Rough figures, taken from calculations and perturbed at random

Within approximate hybrid DFT (HSE06), the Cu interstitial complexed with a Ge dopant on a Si site in low quartz (SiO2) is found to have a binding energy (positive if they attract) (Ge_Si(0) + Cu_i(+2) → Ge_Si–Cu_i(+2)) of -0.03 eV. In at a substitutional site complexed with B at a substitutional site in diamond cubic Si (space group No. 227) was studied in approximate hybrid DFT (HSE06), where its binding energy (positive if they attract) (B_Si(-1) + In_Si(0) → B_Si–In_Si(-1)) equals 0.14 eV. Within approximate hybrid DFT (HSE06), an As dopant on a Si site complexed with an As dopant on a Si site in zinc-blende Si0.5Ge0.5 (space group No. 216) (an ordered alloy) (remark: As_Si–As_Si(+2) can rearrange into a lower defect; As_Si–As_Si can rearrange into a lower defect) is found to have a binding energy (positive if they attract) (As_Si(+1) + As_Si(+1) → As_Si–As_Si(+2)) of 0.2 eV. Within approximate hybrid DFT (HSE06), a native O interstitial complexed with a La dopant on an Al site in alpha-Al2O3 (space group No. 167) is found to have a binding energy (positive if they attract) (Fermi level at the conduction band's bottom) of 0.73 eV. A K dopant on a Sn site complexed with a K dopant on a Sn site in romarchite (SnO) was studied in approximate hybrid DFT (HSE06), where its binding energy (positive if they attract) (between neutral defects) equals 0.22 eV. A vacancy of O next to a vacancy of Y in cubic Y2O3 (space group Ia-3) was studied in approximate hybrid DFT (HSE06) (remark: the host may rearrange around v_O–v_Y(+3); the host may rearrange around v_Y(+2); a lower state of v_Y(+2) may be missing), where its binding energy (positive if they attract) (Fermi level at the host's own trapped hole's level) equals 0.63 eV. Within approximate hybrid DFT (HSE06), the H interstitial complexed with the H interstitial in rutile GeO2 is found to have a binding energy (positive if they attract) (Fermi level at the valence band's top) of -0.74 eV. A F dopant on an O site complexed with a F dopant on an O site in rock-salt MgO was studied in approximate hybrid DFT (HSE06), where its binding energy (positive if they attract) (F_O(+1) + F_O(+1) + 2 e⁻ → F_O–F_O(0)) equals 0.72 eV. Within approximate hybrid DFT (HSE06), interstitial H next to interstitial N in wurtzite GaN (space group P63mc) is found to have a binding energy (positive if they attract) (Fermi level at mid-gap) of 1.41 eV. Within approximate hybrid DFT (HSE06), a P dopant on a Te site complexed with a Cl dopant on a Te site in cubic ZnTe is found to have a binding energy (positive if they attract) (between neutral defects) of 2.3 eV. Within approximate hybrid DFT (HSE06), a vacancy of In next to a vacancy of O in InGaZnO4 (space group P2/m) (an ordered alloy) (remark: the host may rearrange around v_In–v_O(+2); a lower state of v_In–v_O(+2) may be missing; the host may rearrange around v_In(0)) is found to have a binding energy (positive if they attract) (v_In(0) + v_O(+2) → v_In–v_O(+2)) of 1.82 eV. A Mg dopant on an In site complexed with a Be dopant on an In site in ZB InP was studied in approximate hybrid DFT (HSE06), where its binding energy (positive if they attract) (Be_In(-1) + Mg_In(-1) + 2 h⁺ → Be_In–Mg_In(0)) equals 0.42 eV. Within approximate hybrid DFT (HSE06), a Sc dopant on a Hf site complexed with a C dopant on an O site in ordered Hf0.5Zr0.5O2 (space group No. 7) (an ordered alloy) (remark: the host may rearrange around C_O–Sc_Hf(+3); the host may rearrange around C_O(+4)) is found to have a binding energy (positive if they attract) (C_O(+4) + Sc_Hf(-1) → C_O–Sc_Hf(+3)) of 0.63 eV. A Si-site vacancy complexed with a N dopant on a C site in 3C-SiC (space group No. 216) was studied in approximate hybrid DFT (HSE06) (remark: v_Si can rearrange into a lower defect), where its binding energy (positive if they attract) (N_C(+1) + v_Si(0) → N_C–v_Si(+1)) equals 0.46 eV. Within approximate hybrid DFT (HSE06), Mg on Al's site next to interstitial H in rhombohedral LaAlO3 (space group R-3c) is found to have a binding energy (positive if they attract) (Mg_Al(+1) + H_i(+1) → Mg_Al–H_i(+2)) of 0.49 eV. A Mg dopant on a Ti site complexed with an Al dopant on a Ti site in tetragonal SrTiO3 was studied in approximate hybrid DFT (HSE06) (remark: sensitive to the host's soft mode; the perfect host can distort, which the reference lacks), where its binding energy (positive if they attract) (Fermi level at mid-gap) equals -0.68 eV. Within approximate hybrid DFT (HSE06), the H interstitial complexed with an As-on-B antisite defect in cubic BAs (space group No. 216) is found to have a binding energy (positive if they attract) (between neutral defects) of 1.08 eV. La on Zr's site next to Sc on Zr's site in monoclinic ZrO2 (space group P21/c) was studied in approximate hybrid DFT (HSE06), where its binding energy (positive if they attract) (La_Zr(-1) + Sc_Zr(-1) → La_Zr–Sc_Zr(-2)) equals 0 eV. The H interstitial complexed with an As-site vacancy in zinc-blende AlAs (space group No. 216) was studied in approximate hybrid DFT (HSE06), where its binding energy (positive if they attract) (v_As(+1) + H_i(+1) → v_As–H_i(+2)) equals 1.39 eV. A Se-site vacancy complexed with a Li dopant on a Zn site in zinc-blende ZnSe was studied in approximate hybrid DFT (HSE06), where its binding energy (positive if they attract) (Li_Zn(-1) + v_Se(+2) → Li_Zn–v_Se(+1)) equals 1.12 eV. A Ge dopant on an Al site complexed with a C dopant on a N site in wurtzite AlN (space group No. 186) was studied in approximate hybrid DFT (HSE06), where its binding energy (positive if they attract) (C_N(-1) + Ge_Al(-1) → C_N–Ge_Al(-2)) equals -0.39 eV. Within approximate hybrid DFT (HSE06), a Zr dopant on a Hf site complexed with a Ta dopant on a Hf site in HfO2 (space group No. 29) (remark: some electrons of Ta_Hf–Zr_Hf(-4) may be the host's own; some electrons of Ta_Hf(-4) may be the host's own) is found to have a binding energy (positive if they attract) (Ta_Hf(-4) + Zr_Hf(0) → Ta_Hf–Zr_Hf(-4)) of 0.64 eV. A W dopant on a Mo site complexed with a F dopant on a S site in 2H-MoS2 was studied in approximate hybrid DFT (HSE06), where its binding energy (positive if they attract) (F_S(+1) + W_Mo(0) → F_S–W_Mo(+1)) equals 0.22 eV. Within approximate hybrid DFT (HSE06), a N dopant on an O site complexed with an Al dopant on an In site in bixbyite In2O3 is found to have a binding energy (positive if they attract) (between neutral defects) of -0.05 eV. Within approximate hybrid DFT (HSE06), a Cd-site vacancy complexed with a Na dopant on a Cd site in sphalerite-type CdTe is found to have a binding energy (positive if they attract) (between neutral defects) of 1.51 eV. B on N's site next to interstitial H in h-BN (space group P63/mmc) was studied in approximate hybrid DFT (HSE06), where its binding energy (positive if they attract) (Fermi level at mid-gap) equals 2.84 eV. Within approximate hybrid DFT (HSE06), the H interstitial complexed with a Zn-site vacancy in cubic ZnS (remark: the host may rearrange around v_Zn–H_i(+1)) is found to have a binding energy (positive if they attract) (v_Zn(0) + H_i(+1) → v_Zn–H_i(+1)) of 1.2 eV. Within approximate hybrid DFT (HSE06), a Ga-site vacancy complexed with a Si dopant on a Ga site in zinc-blende GaAs (remark: v_Ga can rearrange into a lower defect) is found to have a binding energy (positive if they attract) (Si_Ga(+1) + v_Ga(-1) → Si_Ga–v_Ga(0)) of 0.64 eV. Cl on O's site next to Li on Zn's site in wurtzite ZnO (space group P63mc) was studied in approximate hybrid DFT (HSE06) (remark: Li_Zn probably holds its hole too weakly here), where its binding energy (positive if they attract) (Cl_O(+1) + Li_Zn(-1) → Cl_O–Li_Zn(0)) equals 0.32 eV. A Zn dopant on a Sn site complexed with an Al dopant on a Sn site in rutile SnO2 was studied in approximate hybrid DFT (HSE06) (remark: the host may rearrange around Al_Sn–Zn_Sn(-1)), where its binding energy (positive if they attract) (Al_Sn(-1) + Zn_Sn(0) → Al_Sn–Zn_Sn(-1)) equals 0.76 eV. Within approximate hybrid DFT (HSE06), a Te dopant on a P site complexed with a N dopant on a P site in zinc-blende GaP (space group No. 216) is found to have a binding energy (positive if they attract) (between neutral defects) of 0.51 eV. A Zr dopant on a La site complexed with a N dopant on an O site in A-La2O3 was studied in approximate hybrid DFT (HSE06) (remark: the host may rearrange around N_O–Zr_La(+6); N_O–Zr_La(+6) may not be converged; the host may rearrange around N_O(+7); N_O(+7) may not be converged), where its binding energy (positive if they attract) (Fermi level at the host's own trapped hole's level) equals -0.22 eV.